Estimates, from a fitted model

For each compound: ML-estimated volume per atom [Å³]; ML-estimated tensile modulus [GPa]
YCu3H6I3O6 = 15.14 36.0
Ni2Sc2Sr3Se2O5 = 15.86 116
AgTbH2C2SO9 [P21/c] = 11.52 48.1
ZnAlK2F7 = 13.39 80
NPdTm = 14.40 196
FeAg5O4 [Pbca] = 14.44 51
Fe3Zr3O = 15.01 170
RuNaCs2F6 = 16.93 49.2
strontium hexafluorozirconate = 16.00 57
TlCoO3 = 10.77 154
InH6PbN3F4 = 10.52 38.8
TlPAuO3 = 17.05 35.6
SrNb(PO4)2 [C2/m] = 13.79 95
YbCdRh = 20.3 80
Ag8K3Te6 = 27.9 26.8
BiCoYb = 21.7 88
ScGa6Fe5.64Co0.36 = 13.96 173
CrAsS4 = 20.6 48.2
Pb0.87Sr0.13Se = 29.0 65
LiBr0.05I0.95 [P63mc] = 30.8 18.2
CoRh3 = 13.24 318
Fe6TeO12 = 10.53 217
CaNa12Rb2Se2O14 = 14.77 61
ErB2Si2 = 13.35 217